Crystal  Space group  System  Functional  Remark  E(0/−) - E_VBM [eV]
WMoSe4  P-6m2  Se on Mo's site  ML-HSE06  further charges may be stable  0.79
tetragonal BaSm₂PtO₅  P4/mbm  potassium-for-barium substitution  ML-r²SCAN with HSE06 band edges  further charges may be stable; 4f levels left out  0.57
trigonal ZnB₆N₆  P31m  selenium-for-nitrogen substitution  ML-r²SCAN with HSE06 band edges  further charges may be stable  2.26
monoclinic zinc metavanadate (ZnV₂O₆)  C2/m  silicon-for-vanadium substitution  ML-r²SCAN with HSE06 band edges  further charges may be stable  1.37
Be2SiON2  C2  interstitial O  ML-r²SCAN with HSE06 band edges  further charges may be stable  3.51
monoclinic TeSeO₄  C2/c  oxygen self-interstitial  ML-HSE06  further charges may be stable  1.70
tetragonal In₂Ga₆Sn₂Te₈Se₃  I422  tellurium vacancy  ML-HSE06  further charges may be stable  0.56
beta-iron disilicide  -  aluminum-for-silicon substitution  ML-r²SCAN with HSE06 band edges  further charges may be stable  0.13
tetragonal Ba₃TiS₅  I4/mcm  aluminum-for-titanium substitution  ML-r²SCAN+rVV10 with HSE06 band edges  further charges may be stable  0.21
cubic silicon carbide (SiC)  F-43m  niobium-for-silicon substitution  ML-HSE06  further charges may be stable  2.49
tetragonal MgBeSn₂P₄  I-4  antimony-for-tin substitution  ML-HSE06  further charges may be stable  1.79
Sr2Al2O5  Ima2  Mg on Al's site  ML-r²SCAN with HSE06 band edges  further charges may be stable  1.01
Be2Sn2As3P  C2  As vacancy  ML-HSE06  further charges may be stable  0.86
orthorhombic Sr₂ZnSb₂  Ibam  zinc antisite on the antimony site  ML-r²SCAN+rVV10 with HSE06 band edges  further charges may be stable  0.59
monoclinic aluminum tantalate (AlTaO₄)  C2/m  silver-for-aluminum substitution  ML-HSE06  further charges may be stable  1.99
CaMnHf2Se6  P-1  Mn vacancy  ML-HSE06  further charges may be stable  0.25
orthorhombic barium orthosilicate (Ba₂SiO₄)  Cmc2₁  oxygen self-interstitial  ML-HSE06  further charges may be stable  2.56
trigonal Sr₃Al₃Ge₂SbO₁₄  P321  tin-for-antimony substitution  ML-r²SCAN with HSE06 band edges  further charges may be stable  1.60
orthorhombic SrLaInO₄  Pca2₁  sodium-for-strontium substitution  ML-DD-RSH-CAM  further charges may be stable  1.58
GaSe2  P1  N on Se's site  ML-HSE06  further charges may be stable  0.50
rhombohedral SrZr₄(AsO₄)₆  R-3  yttrium-for-zirconium substitution  ML-DD-RSH-CAM  further charges may be stable  2.82
BPS4  I222  Be on B's site  ML-DD-RSH-CAM  further charges may be stable  1.08
rhombohedral Ca₂IF₃  R-3m  iodine vacancy  ML-r²SCAN+rVV10 with HSE06 band edges  further charges may be stable  4.48
tetragonal AgCuAl₂Te₄  I-4  nitrogen-for-tellurium substitution  ML-HSE06  further charges may be stable  0.06
monoclinic barium calcium tungstate (Ba₂CaWO₆)  P2₁/c  nitrogen-for-oxygen substitution  ML-r²SCAN with HSE06 band edges  further charges may be stable  1.86
MgMoN2  P63/mmc  Co on Mg's site  ML-HSE06  further charges may be stable  0.73
orthorhombic BAl₄Sb₅  Imm2  carbon-for-antimony substitution  ML-HSE06  further charges may be stable  0.03
HgGa4As4Se  R3m  Se vacancy  ML-r²SCAN+rVV10 with HSE06 band edges  further charges may be stable  0.80
trigonal FeSn₂(CN)₆  P-3  nitrogen vacancy  ML-r²SCAN with HSE06 band edges  further charges may be stable  2.93
rhombohedral ScSb₃Te₆  R-3m  tin-for-antimony substitution  ML-r²SCAN+rVV10 with HSE06 band edges  further charges may be stable  0.00
monoclinic Ca₂GeP₂  P2₁/c  phosphorus self-interstitial  ML-HSE06  further charges may be stable  0.55
monoclinic C₆H₃Cl₂OTl  P2₁/c  nitrogen-for-oxygen substitution  ML-r²SCAN+rVV10 with HSE06 band edges  further charges may be stable  1.79